Calculated results with some random noise added

{"formula": "4H-carborundum", "case": "magnesium incorporated on the silicon sublattice next to vanadium incorporated on the silicon sublattice", "xc": "approximate HSE06 hybrid DFT", "binding energy of the complex (neutral pair from neutral constituents, isolated defects minus complex) [eV]": 1.59}
{"formula": "HfZrO4", "sg": "Pc", "case": "Mg substituting for Hf in the first coordination shell of the Sc_Hf substitutional defect, an ordered alloy", "xc": "approximate HSE06", "remark": "the host may rearrange around Mg_Hf–Sc_Hf(+2); the host may rearrange around Mg_Hf(+1); a lower state of Mg_Hf(+1) may be missing; the host may rearrange around Sc_Hf(+1)", "association energy for Mg_Hf(+1) + Sc_Hf(+1) → Mg_Hf–Sc_Hf(+2) [eV]": 1.44}